ML estimates for materials that may not exist (not simulated directly).

| Formula | Functional | n-type Schottky barrier [eV] |
|---|---|---|
| La (111) in contact with LiTaO₃ (112̄0) (lithium niobate structure) | ML-r2SCAN+rVV10 with HSE06 band edges | 0.72 |